| Crystal | Symmetry | Functional | Result |
|---|---|---|---|
| LiLa2Rh4Sn3 | P-4m2 | ML-r²SCAN | volume 21.0 Å³/atom |
| TiCrPt6 | P-6m2 | ML-r²SCAN | hydrostatic bulk modulus 243 GPa |